A fitted model's guesses for real and hypothetical materials (not first-principles results):

Q: What does ML-r²SCAN+rVV10 give for amorphous lithium bismuth tellurium oxide (Bi/(Li+Bi+Te) = 0.4, Te/(Li+Bi+Te) = 0.05) (remark: a learned potential made the glass)?
A: The Young's modulus of elasticity is 48.8 GPa.

Q: What does ML-r²SCAN give for amorphous Co-B-Y (21 at.% B and 11 at.% Y, balance Co) (remark: a learned potential made the glass; the modulus is about 15% above a fully relaxed glass's)?
A: The Young's modulus of elasticity is 140 GPa.